These calculated values have been blurred a little, so none is exact.

Evaluating the shift of the band offsets (Al0.25Ga0.75N less GaN) for the Al0.25Ga0.75N/GaN(0001) heterojunction with an interfacial P_N defect (2.85×10¹⁴ per cm²) with approximate hybrid DFT (HSE06) gives -0.2 eV.
The table lists the approximate DFT (r2SCAN) transition level above valence band (+1/0) for the Li_Ga–Si_Ga pair in beta-Ga2O3 as about 0.6 eV.
For a system consisting of the Ge/Si(001) heterojunction with Li incorporated interstitially at the interface (1.69×10¹⁴ per cm²), the approximate DFT (r2SCAN) segregation energy (from the interior of Ge) is -0.09 eV.
With the approximate hybrid DFT (HSE06) functional, the transition level below conduction band (+1/0) for the C_O–S_O pair in monoclinic HfO2 (No. 14) (remark: a level of C_O–S_O may be missing) works out to about 2.74 eV.
The approximate hybrid DFT (HSE06) result for the binding energy (positive if they attract) (Fermi level at mid-gap) of the P_C–O_i pair in 4H-SiC (remark: P_C–O_i(+1) is lower with its parts further apart) is about 0.0 eV.
